{"formula": "Ca2Mg12Al7", "sg": "Cmcm, #63", "xc": "ML-r2SCAN meta-GGA", "elastic constant (C11) [GPa]": 87}
{"formula": "LiAgCeF6", "sg": "P-31c, #163", "xc": "ML-r2SCAN + SOC", "conduction spin splitting [meV]": 0.0}